Surrogate-model predictions

{"formula": "monoclinic HfO2", "case": "Sn-on-Hf substitution in the first coordination shell of Se substituting for O", "xc": "ML-predicted HSE06", "remark": "shallow levels aren't counted", "(+6/+4) level measured from the valence band maximum [eV]": 0.7}
{"formula": "w-AlN", "case": "Ta occupying one Al site next to O on the N sublattice", "xc": "estimated HSE06", "remark": "shallow levels aren't counted", "E(+3/+2) − E_VBM [eV]": 2.64}
{"formula": "α-Al2O3", "sg": "R-3c", "case": "substitutional iodine on the oxygen sublattice paired with sodium substituting for aluminum", "xc": "ML-estimated HSE06", "remark": "shallow levels aren't counted", "location of ε(-1/-3) above the valence band edge [eV]": 8.07}
{"formula": "monoclinic ZrO2", "case": "nearest-neighbor pair of a H_i interstitial and W on the Zr site", "xc": "ML-estimated HSE06", "remark": "shallow levels aren't counted", "+1/0 charge-state transition energy above the VBM [eV]": 3.62}
{"formula": "alpha-quartz SiO2", "case": "nearest-neighbour configuration of the Be interstitial and one Mg atom in place of a host Si atom", "xc": "surrogate HSE06", "remark": "shallow levels aren't counted", "E(0/-1) − E_VBM [eV]": 6.4}
{"formula": "beta-Ga2O3", "sg": "C2/m", "case": "nearest-neighbour pair of one Ta atom in place of a host Ga atom and an interstitial Mn atom", "xc": "ML-estimated HSE06", "remark": "shallow levels aren't counted", "+1/0 thermodynamic level (from VBM) [eV]": 3.82}
{"formula": "tetragonal SrTiO3", "case": "first-neighbour pair formed by a single Ge atom replacing Sr and Sr occupying one O site", "xc": "surrogate HSE06", "remark": "shallow levels aren't counted", "ε(+2/0) − E_V [eV]": 2.67}
{"formula": "4H-SiC", "case": "Pt on the Si sublattice next to the Al-on-Si substitution", "xc": "ML-predicted HSE06", "remark": "shallow levels aren't counted", "thermodynamic -2/-3 level above the valence band [eV]": 2.93}
{"formula": "silicon", "case": "complex of a single Cl interstitial and Cu at an interstitial site at nearest-neighbour separation", "xc": "surrogate HSE06", "remark": "shallow levels aren't counted", "transition level above valence band (+1/0) [eV]": 0.7}
{"formula": "ZB GaAs", "case": "nearest-neighbor pair of manganese substituting for gallium and beryllium substituting for gallium", "xc": "ML-predicted HSE06", "remark": "shallow levels aren't counted", "0/-1 thermodynamic level (from VBM) [eV]": 0.36}
{"formula": "BN", "sg": "F-43m, cubic", "case": "complex formed by boron-site zinc and a vanadium interstitial", "xc": "ML-estimated DFT-HSE06", "remark": "shallow levels aren't counted", "acceptor level (0/-1) above Ev [eV]": 5.15}